Estimated by a model fitted to DFT

Crystal & Space group & Case & Theory & Remark & Result \\
\hline
WSe2 & P63/mmc & -1 state of interstitially diffusing H, bulk 2H & ML-predicted HSE06 & - & migration barrier 1 eV \\
beta-SiC & - & interstitial Fe next to an extra, interstitial Li atom & ML-HSE06 & - & charge-neutral pair binding energy 0.33 eV \\
α-Al2O3 & - & N_O substitutional defect in the first coordination shell of Lu substituting for Al & ML-HSE06 & shallow levels aren't counted & +4/+3 thermodynamic level (from VBM) 0.42 eV \\
HfO2 & Pca21 & W_Hf substitutional defect immediately neighbouring interstitial Cu & ML-predicted HSE06 & shallow levels aren't counted & location of ε(-5/-7) above the valence band edge 6.06 eV \\